Machine-learning estimates, not calculations

estimated r²SCAN+rVV10 gives orthorhombic zirconium monosilicide (010) on cubic aluminum phosphide (100) (remark: this method failed a lab check: work of separation) a work of separation W_sep of 1.94 J m⁻².
estimated r²SCAN+rVV10 gives tetragonal Hf₃Ge (100) on fcc palladium (100) a work of separation W_sep of 5.15 J m⁻².